According to ML-r²SCAN, Rh₂MgGa (space group P6/mmm, no. 191) has a Debye velocity of 3.17 km s⁻¹. According to ML-r²SCAN, Gd3MgGePt6 (space group I-42d) has a modulus of elasticity of 110 GPa.